Neural-network predictions for real and hypothetical materials (not calculations):

With ML-r²SCAN, we obtain for CsK2Al3Si3O12 (space group P-1) an electron effective mass of 0.48 m_e.

With ML-r2SCAN+rVV10, we obtain for cubic NbN(100) grown on hexagonal MoSe2(0001) (remark: this method failed a lab check) a work of interfacial separation of 0.84 J/m².